Surrogate-model predictions

ML-predicted r²SCAN+rVV10 gives the Y(0001)/rock salt-type NbN(110) interface (remark: this method has passed no lab check, and failed one on pairs that react) an interfacial cleavage energy of 3.9 J/m2.